Approximate values from a learned model for possibly hypothetical materials (not simulated directly):

ML-r2SCAN+rVV10 run on amorphous Ni90Al10 oxynitride with 28% N (remark: a learned potential made the glass) finished: Young's modulus = 110 GPa
ML-r2SCAN+rVV10 run on amorphous Si56Ge40P4 oxide (remark: a learned potential made the glass) finished: Young's modulus = 57 GPa
ML-r2SCAN+rVV10 run on glassy Ga5Sb50Te39S6 (at.%) (remark: a learned potential made the glass) finished: Young's modulus = 24.1 GPa
ML-r2SCAN+rVV10 run on glassy Ti0.57Hf0.43O0.615N0.923 (remark: a learned potential made the glass) finished: Young's modulus = 162 GPa